Estimates for ideal, clean interfaces

- FeRh(110)/ZnPtF6(12-32): ML-estimated r2SCAN+rVV10 (remark: this method failed a lab check: work of separation) work of separation 2.62 J/m²
- Ti8C5(01-12)/TbNiSb(110): ML-estimated r2SCAN+rVV10 (remark: this method failed a lab check: work of separation) work of separation 2.34 J/m²
- Pm-3m RuAl(110) on Fm-3m TbTe(100): ML-estimated r2SCAN+rVV10 work of separation 2.1 J/m²
- ZrGe(110)/SrZnF4(001): ML-estimated r2SCAN+rVV10 (remark: this method failed a lab check: work of separation) work of separation 1.03 J/m²
- V3B2(100)/SnF4(001): ML-estimated r2SCAN+rVV10 (remark: this method failed a lab check: work of separation) work of separation 3.07 J/m²
- Fm-3m Rh(111) on I4/mmm OsAl2(001): ML-estimated r2SCAN+rVV10 (remark: this method failed a lab check: work of separation) work of separation 4.46 J/m²
- TaC(100)/V3B2(110): ML-estimated r2SCAN+rVV10 work of separation 4.79 J/m²
- Fd-3m HfW2(110) on F-43m BP(110): ML-estimated r2SCAN+rVV10 (remark: this method failed a lab check: work of separation) work of separation 4.29 J/m²
- I4/mcm CuAl2(101) on Immm CsO(010): ML-estimated r2SCAN+rVV10 (remark: this method failed a lab check: work of separation) work of separation 0.79 J/m²
- TiAl(001)/Fe(110): ML-estimated r2SCAN+rVV10 work of separation 5.2 J/m²
- TaB2(10-11)/Ni3Se2(10-11): ML-estimated r2SCAN+rVV10 work of separation 1.81 J/m²
- Fm-3m Fe3Al(111) on R-3m RbTmO2(0001): ML-estimated r2SCAN+rVV10 (remark: this method failed a lab check: work of separation) work of separation 0.35 J/m²